ML-r²SCAN+rVV10 predicts that TiAl₃(112) (I4/mmm) on a BaCl₂(101) (Pnma) substrate (remark: this method failed a lab check) has an interfacial work of separation of 0.6 J m⁻².
ML-r²SCAN+rVV10 gives amorphous Ge97Ca3 oxide (remark: a learned potential made the glass) a gravimetric density of 3.7 g cm⁻³.
ML-r2SCAN predicts that Hf₂NiN₂ (I4/mmm, no. 139) has a K0 of 251 GPa.
ML-HSE06 predicts that the (010) facet of ZrGaAuO₄ (Cm, no. 8) (from the bulk band edges) has a VBM depth below vacuum of 5.5 eV.
ML-r²SCAN+rVV10 with HSE06 band edges predicts that a TaIr₃(110) (Pm3̄m)/CaF₂(111) (Fm3̄m) Schottky contact (remark: this method failed a lab check) has a Schottky barrier height for electrons of 3.1 eV.
ML-r²SCAN+rVV10 predicts that Cu₃Au(111) on top of Ca-terminated CaSnO₃(010) (remark: this method failed a lab check) has an interfacial work of separation of 0.9 J m⁻².
an ML model of a dielectric-dependent hybrid with spin–orbit coupling gives Pb₀.₅Ba₀.₅SnO₃/SrSnO₃ (substrate: PbSnO₃(001)) (remark: this method failed a lab check) a conduction band offset ΔEc (positive if lower in Ba₀.₅Pb₀.₅SnO₃) of 0.5 eV.
ML-HSE06 gives a missing indium atom (VIn) in In₃Al₂YS₆ (I4/m, no. 87) (remark: further charges may be stable) a trap level Et − Ev (0/-) of 0.1 eV.
ML-HSE06 predicts that TiAg₂In₂Te₄ (C2/m, no. 12) has an estimated band gap of 0.0 eV.
an ML model of a dielectric-dependent hybrid with spin–orbit coupling predicts that PbGe₀.₇₅Ti₀.₂₅O₃/SrGe₀.₂₅Ti₀.₇₅O₃ (substrate: NdGaO₃(001)) (remark: this method failed a lab check) has a valence band offset ΔEv (positive if lower in SrTi₀.₇₅Ge₀.₂₅O₃) of 0.8 eV.
ML-r²SCAN with HSE06 band edges predicts that TiIr on β-Ga2O3(-201) (remark: this method failed a lab check) has a Schottky barrier height for electrons of -0.1 eV.
an ML model of a dielectric-dependent hybrid with spin–orbit coupling predicts that Ba0.5Pb0.5TiO3/NaSbO3 on NdGaO3(001) (remark: this method failed a lab check) has a valence band offset ΔEv (positive if lower in NaSbO₃) of 2.0 eV.
ML-HSE06 with spin–orbit coupling predicts that Ge₀.₃₇₅Si₀.₆₂₅/Mg₀.₈₁₂₅Cd₀.₁₈₇₅S (substrate: Ge(110)) (remark: this method failed a lab check) has a valence band offset ΔEv (positive if lower in Cd₀.₁₈₇₅Mg₀.₈₁₂₅S) of 2.4 eV.
ML-HSE06 with spin–orbit coupling gives Cd₀.₃₁₂₅Zn₀.₆₈₇₅Se/Zn₀.₅₆₂₅Cd₀.₄₃₇₅Se₀.₇₅Te₀.₂₅ (substrate: InP(001)) (remark: this method failed a lab check) a conduction band offset ΔEc (positive if lower in Zn₀.₆₈₇₅Cd₀.₃₁₂₅Se) of 0.0 eV.
ML-r²SCAN+rVV10 predicts that the (011̄3) facet of HgSiN (P3̄m1, no. 164) has a specific surface energy of 0.7 J m⁻².
ML-r2SCAN gives the (100) facet of Mg₃₉PbO₄₀ (Fmmm, no. 69) a VBM depth below vacuum of 3.8 eV.
ML-r²SCAN+rVV10 gives amorphous GeTeSe (atomic ratio Ge:Te:Se = 18:20:62) (remark: a learned potential made the glass) a gravimetric density of 4.5 g cm⁻³.
ML-r²SCAN+rVV10 predicts that amorphous W53Si38Ta9 oxide (remark: a learned potential made the glass) has an elastic modulus (E) of 44 GPa.
ML-r2SCAN predicts that HfW on amorphous ZrO2 (remark: a learned potential made the glass) has an unrelaxed work of separation of 4.1 J m⁻².
ML-r²SCAN+rVV10 predicts that the (310) facet of Ag₂BaSeS (I4cm, no. 108) has a specific surface energy of 0.6 J m⁻².
ML-r2SCAN predicts that amorphous Zr–Y–O–N (32.6 at.% Zr, 7.6 at.% Y, 26.3 at.% O and 33.5 at.% N) (remark: a learned potential made the glass) has a static relative permittivity εr of 28.
ML-r2SCAN gives Al₁₁TlCu₁₇ (Cm, no. 8) a K0 of 130 GPa.
ML-r2SCAN predicts that MgIn8 (I4/mmm) has a Drude plasma frequency of 8.0 eV.
ML-r²SCAN+rVV10 with HSE06 band edges gives Al(111) on top of LiYF₄(101) a Schottky barrier height for electrons of 3.2 eV.